LiRaSb [P-62m, #189] by ML-r2SCAN+rVV10 -> hole effective mass mh* 0.41 m_e
BaBr₁₄Ca₃I₃Rb₉ [P-1, #2] by ML-r2SCAN+rVV10 -> conduction-band effective mass 0.41 m_e
tetragonal CuGaSe₂(110) with a cubic perovskite RbGeI₃(100) overlayer, fit 3 by ML-r2SCAN+rVV10 with HSE06 band edges -> VBO (film relative to the substrate) 0.72 eV
Bi₄H₄₂La₇Pt₁₈Ti₃ [Immm, #71] by ML-DFT-r2SCAN -> bulk modulus B0 102 GPa
Sr4GeSiB4O14 [P1] by ML-DFT-r2SCAN -> conduction-band effective mass 0.59 m_e
Mg₅₀Ni₂₅Zr₂₅ metallic glass by ML-DFT-r2SCAN (remark: a learned potential made the glass; the modulus is about 15% above a fully relaxed glass's) -> Young's modulus (Y) 64 GPa
MnRu₂Te(331) surface [Fm-3m, #225] by ML-DFT-r2SCAN -> vacuum work function 4.27 eV
cubic BaO(100)/monoclinic Ga₂O₃(100) by ML-r2SCAN+rVV10 (remark: this method failed a lab check) -> work per unit area to separate the interface into two free surfaces 0.96 J m⁻²